Machine-learning estimates, not calculations

Compound & Space group & System & Method & Remark & Result \\
\hline
monoclinic hafnium dioxide & - & complex of the Fe interstitial and Si substituting for Hf & ML-estimated HSE06 & shallow levels aren't counted & transition level above valence band (+4/+3) 1.01 eV \\
Ge (germanium) & - & complex of the Li interstitial and As at a substitutional site & surrogate HSE06 & - & binding energy (positive if they attract) (As_Ge(+1) + Li_i(+1) → As_Ge–Li_i(+2)) -0.33 eV \\
HfZrO4 & Pc & S on O's site next to Sr on Hf's site, an ordered alloy & estimated HSE06 & - & binding energy (positive if they attract) (S_O(+4) + Sr_Hf(0) → S_O–Sr_Hf(+4)) 2.98 eV \\
4H-SiC & P63mc & N on C's site next to interstitial Be & ML-HSE06 & - & binding energy (positive if they attract) (N_C(+1) + Be_i(+2) → N_C–Be_i(+3)) -1.11 eV \\
beta-gallia & No. 12 & complex of La substituting for Ga and Fe substituting for Ga & estimated HSE06 & - & binding energy (positive if they attract) (Fe_Ga(+1) + La_Ga(0) → Fe_Ga–La_Ga(+1)) 0.31 eV \\
monoclinic InGaZnO₄ (IGZO) & No. 10 & complex of Sn substituting for Zn and Sb substituting for In, ordered alloy phase & estimated HSE06 & - & binding energy (positive if they attract) (Sb_In(+2) + Sn_Zn(+1) → Sb_In–Sn_Zn(+3)) -0.68 eV \\
monoclinic zirconium oxide & - & complex of Ti substituting for Zr and Nb substituting for Zr & estimated HSE06 & shallow levels aren't counted & transition level above valence band (+2/+1) 0.23 eV \\
zinc-blende GaP & F-43m & Cl on P's site next to S on P's site & ML-HSE06 & shallow levels aren't counted & transition level below conduction band (+3/+2) 1.22 eV \\
bixbyite yttrium(III) oxide & No. 206 & diffusion of the W_Y-Va_Y complex, neutral charge state & surrogate r²SCAN & - & migration barrier 3.26 eV \\
diamond cubic Si & Fd-3m & Co on Si's site next to interstitial H & ML-predicted HSE06 & - & binding energy (positive if they attract) (Fermi level at the valence band's top) 0.44 eV \\
alpha-Al2O3 & R-3c & B on Al's site next to O on Al's site & ML-HSE06 & shallow levels aren't counted & transition level above valence band (+2/+1) 1.2 eV \\
GaAs (gallium(III) arsenide) & - & complex of N substituting for As and La substituting for Ga & ML-HSE06 & - & binding energy (positive if they attract) (between neutral defects) 0.75 eV \\
α-quartz germanium oxide & No. 152 & Iᵢ migration, 1+ charge state & estimated r²SCAN & - & migration barrier 0.9 eV \\
α-quartz silicon dioxide & No. 154 & complex of the K interstitial and Li substituting for Si & ML-HSE06 & shallow levels aren't counted & transition level below conduction band (0/-1) 4.81 eV \\
2H-WSe2 & P63/mmc & Li on W's site next to P on Se's site & ML-estimated HSE06 & shallow levels aren't counted & transition level above valence band (0/-1) 0.58 eV \\
ZnO (zinc(II) oxide) & - & complex of Sn substituting for Zn and Se substituting for O & estimated HSE06 & shallow levels aren't counted & transition level above valence band (+1/0) 2.51 eV \\
ceria (cerium(IV) oxide) & No. 225 & complex of a native O interstitial and La substituting for Ce & ML-estimated HSE06 & - & binding energy (positive if they attract) (between neutral defects) 0.83 eV \\
zinc-blende SiGe & F-43m & Mg on Ge's site next to N on Ge's site, an ordered alloy & ML-estimated HSE06 & - & binding energy (positive if they attract) (between neutral defects) 1.18 eV \\